Estimates, from a fitted model

compound | ML-estimated thermal conductivity [W m⁻¹ K⁻¹]
La1.69Zr2Y0.31O7: 1.6
AgPt2S3: 3.5
Al5Yb3S12 (space group Ia-3d, cubic): 2.2
Li5CsSe3: 1.9
SrSe3: 1.2
CsPrW2O8: 2.1
Mn0.75Cd0.25SeO4 (space group P2_1/c, monoclinic): 2.0
SnAsW: 7.2
Cu3Sb0.9B0.1S4: 2.8
Ca2.91Mn0.09Al2Ge3O12H0.28 (space group Ia-3d, cubic): 5.2
Al2Mg6Eu3Sb8: 1.9
Ca4B3AuO10: 2.7
Sn3Ni6Ti3K4S17: 1.0
Sn0.34In0.66Bi2Te4: 0.56
CoCl3: 1.9
InNi4La (space group P6/mmm, hexagonal): 16
Be2CaSb2: 7.3
AlBa3Sb3: 0.8
Cu0.13Ca0.87F2: 3.5
Co4SbMo4: 4.2
CrGeS3: 3.6
MgGeP2: 21
MgBr: 8
Ca1.004Mg0.982Fe0.011Mn0.0021Zn0.0009C2O6: 5.6
SnCu3P7: 3.3
Er2HgSe4: 1.2
Tl2CsI3: 0.28
Gd0.06La0.94VO2.93: 4.0
BiNiRh: 12
Ag2RbI3: 0.16
Cs2EuS2: 1.1
TaPrSb: 6.4